Surrogate-model predictions

Formula, Functional, Remark, W_sep [J/m^2]
tetragonal MnAl(001) on a cubic SrZrO₃(110) substrate, ML-estimated r²SCAN+rVV10, this method failed a lab check: work of separation, 1.7